Estimates, from a fitted model

For each compound: ML-estimated Debye temperature [K]; ML-estimated atomic volume [Å³]
Ta0.94Ru1.06 [#123] 294, 15.74
Li2CaHfGa4Co 316, 17.43
LuMo4Ge2 369, 16.48
Cs3SmAs2S8 164, 31.2
HoPt4Pb 212, 18.26
Sr2Cr3(VS)2 335, 18.58
CeVP3 381, 17.73
BGeH9C2 279, 10.02
LuPAu 242, 19.05
TiSiIr 372, 14.41
RbEu2Se2 181, 34.3
YbFe2 272, 16.15
NdRhN2 433, 13.21
ZrZn2As2 293, 19.82
Na2W2SO10 [P-1] 295, 13.49
PrSiPt 243, 21.1
Cd2CrRh5B2 337, 13.24
AgAuNiOPt 205, 13.74
ZnSnSi2 325, 21.1
EuFePO 336, 16.39
Ge4Rh 338, 17.27
HfV2Al4 [#139] 511, 15.71
Sr3NiCoO6 374, 13.08
Hf0.24Ta0.76 [Im-3m] 213, 18.97
ZrPd1.6Ni0.4Sn 228, 17.25
CoSnAu 245, 16.41
B12Co 1144, 7.11
LiLaYb2H2O6 392, 11.47
Mg0.75Be0.25 485, 18.88
ErPdSb 268, 22.6
P3Se4 178, 25.9
CBr 168, 21.3